Estimated by a model fitted to DFT

Q: What does estimated DFT-HSE06 give for a complex of a C atom occupying an O lattice site and a Cu atom occupying a Zn lattice site (C_O–Cu_Zn) in zincite (zinc oxide)?
A: The binding energy of the complex for neutral defects (positive if bound) is 0.6 eV.

Q: What does estimated DFT-r2SCAN give for interstitial Ag diffusion in cubic carbon (space group No. 227) (diamond-cubic, neutral charge state)?
A: The migration barrier is 3.64 eV.

Task: estimate the ML-DFT-HSE06 result for a complex of a Li interstitial and interstitial O (Li_i–O_i) in monoclinic hafnium oxide (space group No. 14) (remark: shallow levels aren't counted).
Answer: (+2/+1) level relative to the valence band maximum 0.6 eV

Task: estimate the ML-DFT-HSE06 result for a complex of an Al atom occupying a Si lattice site and a Be atom occupying a Si lattice site (Al_Si–Be_Si) in 3C-silicon carbide.
Answer: binding energy of the complex for neutral defects (positive if bound) 0.19 eV

Task: estimate the ML-predicted DFT-HSE06 result for a complex of a F atom occupying an O lattice site and a Cr interstitial (F_O–Cr_i) in bixbyite indium oxide (remark: shallow levels aren't counted).
Answer: (+2/+1) level relative to the valence band maximum 2.08 eV

Task: estimate the ML-estimated DFT-HSE06 result for a complex of a C atom occupying an O lattice site and a Cd atom occupying a Zr lattice site (C_O–Cd_Zr) in m-zirconia.
Answer: binding energy of the complex for Fermi level at the host's own trapped hole's level (positive if bound) 1.11 eV

Task: estimate the ML-predicted DFT-HSE06 result for a complex of a Cu atom occupying a Si lattice site and a Li interstitial (Cu_Si–Li_i) in alpha-quartz silica (space group No. 154) (remark: shallow levels aren't counted).
Answer: (−1/−2) level relative to the valence band maximum 4.39 eV

Q: What does ML-DFT-HSE06 give for a complex of an O atom occupying a N lattice site and a Cl interstitial (O_N–Cl_i) in wurtzite gallium nitride (space group No. 186) (remark: shallow levels aren't counted)?
A: The (+1/0) level relative to the valence band maximum is 1.68 eV.